Machine-learning estimates, not calculations

ML-estimated r²SCAN+rVV10 predicts that trigonal TiSe<sub>2</sub>(0001) with a rock-salt ThP(100) overlayer has a work of separation of 1.2 J/m².
ML-estimated r²SCAN+rVV10 predicts that P3121 BeF2(10-10) on I41/amd ZrSiO4(110) has a work of separation of 1.7 J/m².
ML-estimated r²SCAN+rVV10 predicts that monoclinic Pt<sub>3</sub>Si(10-1) with a hexagonal Co(10-11) overlayer has a work of separation of 3.8 J/m².
ML-estimated r²SCAN+rVV10 gives I4/mcm Cr5B3(101) on P-4m2 Si3Ge(110) [diamond structure (100)] (remark: this method failed a lab check: work of separation) a work of separation of 3.9 J/m².